Learned estimates of DFT results for real and hypothetical materials.

formula & symmetry & system & theory & E$_{vac}$ − E$_{VBM}$ [eV] \\
\hline
rhombohedral strontium nitride (Sr$_{3}$N$_{2}$) & R$\bar{3}$c, #167 & (10$\bar{1}$1) surface plane, from the bulk band edges & ML-r2SCAN meta-GGA & 2.43 \\